Predictions of a model fitted to DFT for real and hypothetical materials (not simulated directly)

[ML-r2SCAN+rVV10] AuSnBi2 in P4/nmm: G-modulus = 14.8 GPa
[ML-r2SCAN+U] Gd3CuO6 in Cmmm: G-modulus = 58 GPa
[ML-r²SCAN] Zr2CuZn in P4: G-modulus = 34.8 GPa
[ML-GGA-PBEsol] Ta4AuN2 in P6_3/mmc: G-modulus = 114 GPa
[ML-r²SCAN] Ru9Pt8Cu6Zn4 in Cm: G-modulus = 88 GPa
[ML-r²SCAN] CaCo2PdO6 in I-42d: G-modulus = 67 GPa
[ML-r²SCAN] Li2La6Pb in P321: G-modulus = 13.6 GPa
[ML-r²SCAN] Mn8FeCuPt6 in Pmmm: G-modulus = 85 GPa
[ML-r²SCAN] Na2Cu2USe4 in P2_1: G-modulus = 19.5 GPa
[ML-r2SCAN+rVV10] Ni7AgAs8S24 in I-4: G-modulus = 19.3 GPa
[ML-r²SCAN] ScNb2Si2 in P4/mbm: G-modulus = 120 GPa
[ML-r2SCAN+D4] Ti2Nb4N3Cl5F in Cm: G-modulus = 27.2 GPa
[ML-r2SCAN+U] Ca8Sn7GeBi2B14O48 in R-3: G-modulus = 62 GPa
[ML-r²SCAN] CaYGaAl in P4mm: G-modulus = 33.5 GPa
[ML-r²SCAN] YbGa2 in P-31m: G-modulus = 47.0 GPa
[ML-r²SCAN] MnNi5Te2Pd11 in C2/m: G-modulus = 48.7 GPa
[ML-r²SCAN] NbPd2Pt3 in P6/mmm: G-modulus = 94 GPa
[ML-r²SCAN] Ir2TiO6 in Pnn2: G-modulus = 96 GPa
[ML-r²SCAN] Ca3La2GaNiGe6 in P31m: G-modulus = 41.3 GPa
[ML-r2SCAN+rVV10] Zn2InPSe2 in Imm2: G-modulus = 30.8 GPa
[ML-GGA-PBEsol] TiCoNi2H in P4/mmm: G-modulus = 105 GPa
[ML-r2SCAN+rVV10] Li3Sc4AgTe8 in P-3m1: G-modulus = 24.5 GPa
[ML-r²SCAN] Na4SiO4 in P-1: G-modulus = 32.1 GPa
[ML-r²SCAN] Sn3O8 in Pmma: G-modulus = 65 GPa
[ML-r²SCAN] ZrSb in Cmcm: G-modulus = 56 GPa
[ML-r2SCAN+rVV10] NiTaO3 in P-1: G-modulus = 73 GPa
[ML-r²SCAN] Cu2HgIn2S5 in P-1: G-modulus = 22.4 GPa
[ML-r2SCAN+U+rVV10] NiV2O6 (nickel(II) metavanadate) in C2/m: G-modulus = 51 GPa
[ML-r²SCAN] LiYBe2SiBN5 in P6_3/mmc: G-modulus = 97 GPa
[ML-r²SCAN] Tm4Al2Ni5Pd5 in P2/c: G-modulus = 48.6 GPa
[ML-r²SCAN] Ba2In2Ge in C2/m: G-modulus = 19.5 GPa
[ML-r2SCAN+U+rVV10] Rb3Mo2Br9 in P6_3/mmc: G-modulus = 7.4 GPa